Surrogate-model predictions

Formula; System; Theory; Remark; Result
Si; defect pair of substitutional Ag and substitutional Sb; ML-HSE06; shallow levels aren't counted; trap level E_t − E_v (0/-1) 0.79 eV
ferroelectric orthorhombic HfO2; defect pair of Mg substituting for Hf and S substituting for O; surrogate HSE06; shallow levels aren't counted; trap level E_t − E_v (+2/0) 2.15 eV